A fitted model's guesses for possibly hypothetical materials (not simulated directly):

Task: estimate the ML-DFT-r2SCAN result for the (14-50) surface of lanthanum yttrium tungsten oxide (La4Y2WO12) (R-3).
Answer: ionization potential 5.33 eV

Task: estimate the ML-r2SCAN with HSE06 band edges result for a samarium-on-tungsten substitution (Sm_{W}) in Na3Ag3W2O6F6 (R-3) (remark: further charges may be stable; 4f levels left out).
Answer: transition level above valence band (0/-1) 1.30 eV

Task: estimate the ML-r2SCAN+rVV10 result for 2L-MgTl2Se4 (remark: this method failed a lab check).
Answer: work of separation 0.275 J/m²

Task: estimate the ML-r2SCAN with HSE06 band edges result for a native oxygen interstitial (O_{i}) in Mg2TiO4 (magnesium orthotitanate) (Fd-3m) (remark: further charges may be stable).
Answer: transition level above valence band (+1/0) 1.21 eV

Task: estimate the ML-r2SCAN+D4 result for the (101) surface of SnSe (tin selenide) (Pnma).
Answer: ionization potential 4.78 eV

Q: What does ML-DFT-r2SCAN give for the (111) surface of intermetallic Ti2AgSn (P4/mmm)?
A: The work function is 4.27 eV.

Task: estimate the ML-r2SCAN with HSE06 band edges result for a gallium-on-tin substitution (Ga_{Sn}) in SnO2 (tin dioxide) (Pnnm) (remark: further charges may be stable).
Answer: transition level above valence band (0/-1) 1.10 eV

Q: What does ML-DFT-r2SCAN give for NaC4Al2As2 (P4/mmm)?
A: The bulk modulus is 79 GPa.

Task: estimate the ML-HSE06 + spin-orbit coupling result for the In0.3125Al0.3125Ga0.375As0.4375Sb0.5625/In0.625Al0.375As0.5Sb0.5 heterojunction, pseudomorphic on In0.375Al0.625As(001) (remark: this method failed a lab check).
Answer: hole barrier from the first layer into the second 0.00 eV

Task: estimate the ML model of a dielectric-dependent hybrid + spin-orbit coupling result for the β-In0.25Al0.75GaO3/β-Al1.25In0.25Ga0.5O3 heterojunction, pseudomorphic on β-Ga2O3(010) (remark: this method failed a lab check).
Answer: hole barrier from the first layer into the second 0.15 eV

Task: estimate the ML-DFT-HSE06 result for lithium beryllium gallium telluride (LiBe2GaTe4) (I-4).
Answer: predicted band gap 2.09 eV

Task: estimate the ML-DFT-r2SCAN result for manganese lanthanum sulfide (Mn3La2S4) (P21/c).
Answer: bulk modulus 68 GPa

Task: estimate the ML-r2SCAN with HSE06 band edges result for PtAl2 on AlN(10-10) (remark: this method failed a lab check).
Answer: electron barrier 2.83 eV

Q: What does ML-DFT-r2SCAN give for intermetallic Co4PdPt5 (P4/mmm)?
A: The plasma frequency is 6.46 eV.

Task: estimate the ML-DFT-r2SCAN result for the (0001) surface of intermetallic Ca5Ga5Sn (P-6m2).
Answer: surface energy 0.70 J/m2

Q: What does ML-DFT-r2SCAN give for the (110) surface of KBa3GeSe3 (I-43m)?
A: The ionization potential is 3.35 eV.

Q: What does ML-HSE06+D3 give for Tl2SiSeTe2 (Cmc21)?
A: The predicted band gap is 1.26 eV.

Task: estimate the ML-DFT-r2SCAN result for SiO2/HfO2 (amorphous, oxide dipole layer with Tm/Lu = 75/25) (remark: a learned potential made the glass; this method failed a lab check; the HfO2 is largely crystalline).
Answer: threshold shift -0.243 V

Task: estimate the ML-r2SCAN+rVV10 result for La5GeBi4 (I4/m).
Answer: plasma frequency 2.46 eV

Q: What does ML-evGW0 give for calcium dysprosium oxide (Ca4DyO5) (P63/mmc) (remark: 4f levels left out)?
A: The predicted band gap is 1.14 eV.

Q: What does ML-DFT-r2SCAN give for NaSb(SO4)F2 (P2/c)?
A: The formation energy is -1.95 eV/atom.

Q: What does an ML model of a dielectric-dependent hybrid + spin-orbit coupling give for β-Al0.75In0.5Ga0.75O3/β-Al0.75In0.25GaO3 on β-Al0.25Ga1.75O3(−201) (remark: this method failed a lab check)?
A: The hole barrier from the first layer into the second is 0.26 eV.

Task: estimate the ML-DFT-HSE06 result for KSc5PbSe4S4 (Amm2).
Answer: predicted band gap 0.82 eV

Task: estimate the ML-DFT-r2SCAN result for the (001) surface of intermetallic CaMg8Al4 (I4/mmm).
Answer: surface energy 0.81 J/m2

Q: What does ML-r2SCAN+rVV10 give for a Cu (110) contact to monolayer MoSi2N4?
A: The unrelaxed work of separation is 0.52 J/m².

Q: What does ML-DFT-r2SCAN give for a dilute Sb solute in Ti (P6/mmm)?
A: The heat of solution from its element is -1.33 eV.

Task: estimate the ML-r2SCAN+U result for Sr3V(BO3)3 (P-1).
Answer: hole mass 21.6 m_e

Task: estimate the ML-DFT-PBEsol result for calcium yttrium selenide (CaY5Se6) (Pnma).
Answer: bulk modulus 79 GPa

Task: estimate the ML model of the study of adsorption in HSE06 (starting from r2SCAN's structures) result for the (111) surface of YSc2IO8 (Cmmm).
Answer: adsorption energy of O by HSE06 2.87 eV

Task: estimate the ML-r2SCAN+rVV10 with HSE06 band edges result for rhombohedral RbNdS2 (10-14) contacted by L12-ordered CuAu3 (110) (remark: this method failed a lab check; 4f levels left out).
Answer: electron barrier 0.85 eV

Q: What does ML-DFT-HSE06 give for Dy3HfN4 (Cmmm) (remark: 4f levels left out)?
A: The predicted band gap is 0.00 eV.

Q: What does ML-DFT-r2SCAN give for La at infinite dilution in Al (aluminum) (P63/mmc)?
A: The heat of solution from its element is 0.24 eV.